Estimated by a model fitted to DFT

Fm-3m Au(100) on Pnma FeB(210) by estimated r2SCAN+rVV10 => ideal work of separation 2.57 J/m2
TiN (001) on top of CaSnO3 (001) (orthorhombic perovskite structure) by estimated r2SCAN+rVV10 (remark: this method failed a lab check: a work of adhesion's change between two substrates) => ideal work of separation 2.03 J/m2
I41/amd TiO2(112) on P21/m ZrSe3(101) by estimated r2SCAN+rVV10 => ideal work of separation 0.4 J/m2
NaH (100) on cubic PbTiO3 (110) by estimated r2SCAN+rVV10 => ideal work of separation 0.8 J/m2